monolayer BiOI on 1T-TaSe2; ML-r²SCAN+rVV10 with HSE06 band edges (remark: this method failed a lab check); Schottky barrier to the conduction band 0.20 eV
Cd(10-10) contact to single-layer BiOBr; ML-r²SCAN+rVV10 with HSE06 band edges (remark: this method failed a lab check); Schottky barrier to the conduction band -0.39 eV
TaC(100) contact to single-layer SnSe; ML-r²SCAN+rVV10 with HSE06 band edges (remark: this method failed a lab check); Schottky barrier to the conduction band 0.36 eV
HfTe2 contact to single-layer SnO; ML-r²SCAN+rVV10 with HSE06 band edges (remark: this method failed a lab check); Schottky barrier to the conduction band 2.63 eV